Surrogate-model predictions

| Formula | Space group | System | Theory | Remark | Result |
|---|---|---|---|---|---|
| m-HfO2 | - | substitutional Ca on the Hf site and an extra N atom between lattice sites on neighbouring sites | ML-estimated HSE06 | shallow levels aren't counted | ε(-1/-3) − E_V 3.22 eV |
| 4H-SiC | - | Sc-on-Si substitution adjacent to O substituting for Si | surrogate HSE06 | - | fixed-charge binding energy (q = -1) 0.92 eV |
| α-Al2O3 | - | Cu on Al's site next to P on O's site | ML-HSE06 | - | complex binding energy with E_F at mid-gap 1.27 eV |
| wurtzite GaN | - | extra, interstitial nitrogen atom beside a missing gallium atom | ML-estimated HSE06 | - | binding energy, neutral complex from neutral partners 4.8 eV |
| wurtzite AlN | P63mc | Cl interstitial as a nearest neighbour of the Al monovacancy | estimated HSE06 | - | complex binding energy with E_F at the valence band's top 2.16 eV |
| monoclinic ZrO2 | - | Sb on Zr's site next to Y on Zr's site | surrogate HSE06 | shallow levels aren't counted | depth of the +1/0 level below the CBM 4.8 eV |